This document contains no calculations or measurements, only machine-learned estimates of what each named method would give. Some random noise has been added.

According to ML-DFT-HSE06, the complex binding energy (neutral pair from neutral constituents, positive means attraction) for Al on Hf's site next to Te on O's site in monoclinic HfO2 (P21/c) equals 1.9 eV.
The segregation energy per atom (most stable interface position minus a position inside the semiconductor) obtained with ML-DFT-r2SCAN for an interstitial Ta atom placed at the Rh2Ge (Co2Si type)-on-silicon(100) interface (remark: an idealized interface) is about -2.4 eV.
The work of separation (relaxed, with the impurity staying on whichever surface gives the lower energy) for a film of nickel(111) on Hf-terminated strontium hafnate (101) (orthorhombic perovskite type) with 9.8e14 atoms/cm² of S at the interface (remark: this method failed a lab check: a work of adhesion's change between two substrates), according to ML-r2SCAN+rVV10, is 0.40 J/m2.
For the binding energy (positive if they attract) (between neutral defects) of a substitutional Sr impurity at the Si site complexed with a substitutional Y impurity at the Ge site in zinc-blende Si0.5Ge0.5 (alloy in an ordered configuration), ML-DFT-HSE06 yields 2.2 eV.
With the ML-DFT-r2SCAN functional, the interfacial segregation energy (energy at the preferred interface site, taking the semiconductor interior as zero) for substitutional Be on the Si site at the junction of Pt2Sn3 and silicon(100) (remark: an idealized interface) works out to about -2.5 eV.
Note on niobium(110) deposited over 6.3 atoms of C per square nanometre on YB-terminated yttrium diboride (11-21) (aluminium diboride type) (remark: not checked against measurements): work of separation after relaxation with ML-DFT-r2SCAN is about 3.2 J/m2.
For a system consisting of the nickel monoaluminide (110)/dimolybdenum carbide (111) (ζ-Fe2N type) junction incorporating 6.1e14 F atoms per square centimetre (remark: this method has passed no lab check, and failed one on pairs that react), the ML-r2SCAN+rVV10 relaxed adhesion energy (work per area to split the interface, minimized over which surface keeps the impurity) is 1.1 J/m2.
Next is Sc_Ga–Y_Ga in alpha-GaN, where ML-DFT-HSE06 puts the binding energy Eb (neutral defects, positive means attraction) at about 1.15 eV.
The ML-DFT-HSE06 value of the pairing energy (positive = bound) for neutral pair from neutral constituents for the Ni interstitial next to the vanadium interstitial in Si is 1.2 eV.
If you need the bulk-to-interface segregation energy for a single Cr interstitial where cobalt disilicide meets silicon(111) (remark: an idealized interface), ML-DFT-r2SCAN gives -2.63 eV.
The cumulative binding energy obtained with ML-DFT-HSE06 for the MgN3V cluster in germanium (Ge) (remark: all defects neutral) is 6.1 eV.
If you need the bulk-to-interface segregation energy for the Cr_i defect at the plane of contact between cobalt monosilicide and silicon(111) (remark: an idealized interface), ML-DFT-r2SCAN gives -2.0 eV.
The total binding energy (neutral cluster relative to all its separate neutral parts, positive if bound) obtained with ML-DFT-HSE06 for a vacancy with one S and three Sb on neighbouring lattice sites in diamond-cubic germanium is about 6.4 eV.
Turning to interstitial Zn added to a vacancy with one C on neighbouring lattice sites in diamond-cubic Ge, the ML-DFT-HSE06 capture energy (drop in energy on adding one neutral interstitial to the neutral cluster) amounts to 5.08 eV.
Modelling interstitial Pd placed at the Gd3Si5-on-silicon(110) interface (remark: an idealized interface) with ML-DFT-r2SCAN, one finds that the interface segregation energy (lowest-energy interface site minus semiconductor bulk site) is about -2.7 eV.
As for one C atom in an interstitial position at the interface of YGa6 (relaxed from COD 1523759) on silicon(100) (remark: an idealized interface), the segregation energy (dopant energy at the best interface site minus that inside the semiconductor) with ML-DFT-r2SCAN comes out at -3.0 eV.
System: S on Si's site next to Se on Si's site in zinc-blende SiGe (F-43m, an ordered alloy); functional: ML-DFT-HSE06; E$_{bind}$ (neutral defects, positive means attraction): 0.4 eV.
For reference, the ML-DFT-HSE06 E$_{bind}$ (positive if bound) for neutral pair from neutral constituents for the Sc$_\text{i}$–Br$_\text{Si}$ complex in zinc-blende Si$_{0.5}$Ge$_{0.5}$ (F$\bar{4}$3m, No. 216, ordered arrangement of the alloy atoms) is 2.38 eV.
